Machine-learning estimates, not calculations

Task: estimate the ML-estimated r²SCAN+rVV10 result for Pmmn Ag3Sn(021) on Fm-3m Th(111).
Answer: work of separation (WoS) 2.28 J m⁻²

Q: What does ML-estimated r²SCAN+rVV10 give for the B-type pentoxide-type Ta2O5(110)–Ti(0001) interface (remark: this method failed a lab check: a work of adhesion's change between two substrates)?
A: The interfacial cleavage energy is 3.05 J m⁻².

Task: estimate the ML-estimated r²SCAN+rVV10 result for Fm-3m TaC(100) on R-3 Mo3Te4(01-12).
Answer: work of separation (WoS) 0.76 J m⁻²

Q: What does ML-estimated r²SCAN+rVV10 give for I4/mcm Zr2Ni(110) on P213 RhSi(110)?
A: The work of separation (WoS) is 4.07 J m⁻².

Task: estimate the ML-estimated r²SCAN+rVV10 result for a film of orthorhombic RuB2(001) on orthorhombic ScSi(001).
Answer: work of separation (WoS) 3.27 J m⁻²

Q: What does ML-estimated r²SCAN+rVV10 give for a film of cubic YPt2(110) on orthorhombic Ca2SnO4(101) (remark: this method failed a lab check: work of separation)?
A: The work of separation (WoS) is 1.59 J m⁻².

Task: estimate the ML-estimated r²SCAN+rVV10 result for a film of rhombohedral Ba3Nb2O8(0001) on 4H SiC(10-10).
Answer: work of separation (WoS) 1.29 J m⁻²

Task: estimate the ML-estimated r²SCAN+rVV10 result for a film of monoclinic Nb2Se3(10-1) on cubic BaSe(100) (remark: this method failed a lab check: work of separation).
Answer: work of separation (WoS) 0.44 J m⁻²

Q: What does ML-estimated r²SCAN+rVV10 give for a film of hexagonal Ti3Al(0001) on orthorhombic Ag2SeO4(001) (remark: this method failed a lab check: work of separation)?
A: The work of separation (WoS) is 6.24 J m⁻².

Q: What does ML-estimated r²SCAN+rVV10 give for a film of tetragonal Hf2Ge(101) on tetragonal WSi2(001)?
A: The work of separation (WoS) is 3.66 J m⁻².

Q: What does ML-estimated r²SCAN+rVV10 give for P4/mmm CoPt(100) on Pbcn BiVO4(010) (remark: this method failed a lab check: work of separation)?
A: The work of separation (WoS) is 1.3 J m⁻².

Task: estimate the ML-estimated r²SCAN+rVV10 result for a film of cubic Ba3SnO(100) on hexagonal BaAgP(10-10) (remark: this method failed a lab check: work of separation).
Answer: work of separation (WoS) 0.95 J m⁻²

Task: estimate the ML-estimated r²SCAN+rVV10 result for a film of cubic ScAs(100) on cubic Ca(100).
Answer: work of separation (WoS) 1.33 J m⁻²

Task: estimate the ML-estimated r²SCAN+rVV10 result for a film of orthorhombic BiCuS2(001) on tetragonal Ba2CaWO6(110).
Answer: work of separation (WoS) 0.92 J m⁻²

Task: estimate the ML-estimated r²SCAN+rVV10 result for P63/mmc NiAs(10-11) on Cmcm CaSO4(001) (remark: this method failed a lab check: work of separation).
Answer: work of separation (WoS) 0.45 J m⁻²

Task: estimate the ML-estimated r²SCAN+rVV10 result for the orthorhombic perovskite-type LaGaO3(120)–Re(0001) interface (remark: this method failed a lab check: a work of adhesion's change between two substrates).
Answer: interfacial cleavage energy 1.66 J m⁻²

Q: What does ML-estimated r²SCAN+rVV10 give for a film of tetragonal ZrH2(101) on monoclinic TaS3(10-2)?
A: The work of separation (WoS) is 1.18 J m⁻².

Task: estimate the ML-estimated r²SCAN+rVV10 result for a film of hexagonal YCu5(0001) on tetragonal TaO2(100).
Answer: work of separation (WoS) 2.04 J m⁻²

Task: estimate the ML-estimated r²SCAN+rVV10 result for a film of tetragonal RuO2(100) on tetragonal Nb3B2(110).
Answer: work of separation (WoS) 5.28 J m⁻²

Q: What does ML-estimated r²SCAN+rVV10 give for a film of cubic ZrN(100) on rhombohedral NiS(11-20)?
A: The work of separation (WoS) is 2.16 J m⁻².

Q: What does ML-estimated r²SCAN+rVV10 give for a film of tetragonal TaO2(100) on cubic LaNi2(111)?
A: The work of separation (WoS) is 1.83 J m⁻².

Q: What does ML-estimated r²SCAN+rVV10 give for Cmcm V2B3(010) on C2/m TiO(201)?
A: The work of separation (WoS) is 3.91 J m⁻².

Q: What does ML-estimated r²SCAN+rVV10 give for a film of tetragonal Zr2Ni(110) on orthorhombic Cu3Al(100)?
A: The work of separation (WoS) is 3.53 J m⁻².

Task: estimate the ML-estimated r²SCAN+rVV10 result for Fm-3m TaC(100) on Fm-3m NaBr(100) (remark: this method failed a lab check: work of separation).
Answer: work of separation (WoS) 0.43 J m⁻²

Task: estimate the ML-estimated r²SCAN+rVV10 result for the aluminium diboride-type YB2(10−11)–Y(0001) interface (remark: this method has passed no lab check, and failed one on pairs that react).
Answer: interfacial cleavage energy 2.57 J m⁻²

Q: What does ML-estimated r²SCAN+rVV10 give for P6/mmm CoSn(0001) on P63/mmc Na3Sb(0001) (remark: this method failed a lab check: work of separation)?
A: The work of separation (WoS) is 1.12 J m⁻².

Task: estimate the ML-estimated r²SCAN+rVV10 result for the Zr-terminated orthorhombic perovskite-type CaZrO3(010)–CuPd(110) interface (remark: this method failed a lab check: a work of adhesion's change between two substrates).
Answer: interfacial cleavage energy 1.39 J m⁻²

Task: estimate the ML-estimated r²SCAN+rVV10 result for a film of cubic Pt(100) on rhombohedral RbErS2(10-14) (remark: this method failed a lab check: work of separation).
Answer: work of separation (WoS) 1.53 J m⁻²

Q: What does ML-estimated r²SCAN+rVV10 give for a film of cubic Co(111) on orthorhombic Ni2Si(101)?
A: The work of separation (WoS) is 4.29 J m⁻².

Q: What does ML-estimated r²SCAN+rVV10 give for a film of tetragonal Mo5Si3(110) on cubic MgAu(110)?
A: The work of separation (WoS) is 2.59 J m⁻².

Task: estimate the ML-estimated r²SCAN+rVV10 result for a film of trigonal Sb2Te(0001) on orthorhombic PtGe(101).
Answer: work of separation (WoS) 1.16 J m⁻²

Task: estimate the ML-estimated r²SCAN+rVV10 result for a film of hexagonal Ta2GaC(0001) on cubic LuPd(111).
Answer: work of separation (WoS) 3.56 J m⁻²